MgScGaS4 [Imma]
functional: ML-r2SCAN with spin–orbit coupling
valence-band spin-splitting energy: 0.00 meV

sodium peroxide [Cmcm]
functional: ML-r2SCAN with spin–orbit coupling
valence-band spin-splitting energy: 0.00 meV

Rb5AcS4 [C2/m]
functional: ML-r2SCAN with spin–orbit coupling
valence-band spin-splitting energy: 0.00 meV

NiH2I3 [P63/mmc]
functional: ML-r2SCAN with spin–orbit coupling
valence-band spin-splitting energy: 0.00 meV

KBi5S8 [Cm]
functional: ML-r2SCAN with spin–orbit coupling
valence-band spin-splitting energy: 10.70 meV

C8H9ClO6 [P-1]
functional: ML-r2SCAN with spin–orbit coupling
valence-band spin-splitting energy: 0.00 meV

Cd5GeBr12 [P2]
functional: ML-r2SCAN with spin–orbit coupling
valence-band spin-splitting energy: 8.75 meV

BaAl2(P2S7)2 [P-1]
functional: ML-r2SCAN with spin–orbit coupling
valence-band spin-splitting energy: 0.00 meV

Na4(OH)3F [C2/m]
functional: ML-r2SCAN with spin–orbit coupling
valence-band spin-splitting energy: 0.00 meV

(NH4)2CrO4 [C2/m]
functional: ML-r2SCAN with spin–orbit coupling
valence-band spin-splitting energy: 0.00 meV

Na2Li2SiO4 [P-1]
functional: ML-r2SCAN with spin–orbit coupling
valence-band spin-splitting energy: 0.00 meV

RbNaSnSe2 [C2/m]
functional: ML-r2SCAN with spin–orbit coupling
valence-band spin-splitting energy: 0.00 meV

PrBi5O9 [Cm]
functional: ML-r2SCAN with spin–orbit coupling
valence-band spin-splitting energy: 3.18 meV

Bi3SCl7 [P3m1]
functional: ML-r2SCAN with spin–orbit coupling
valence-band spin-splitting energy: 33.60 meV

Si24H30B2Ta2Te2 [P-1]
functional: ML-r2SCAN with spin–orbit coupling
valence-band spin-splitting energy: 0.00 meV

P20H18Cl2Be6 [P-1]
functional: ML-r2SCAN with spin–orbit coupling
valence-band spin-splitting energy: 0.00 meV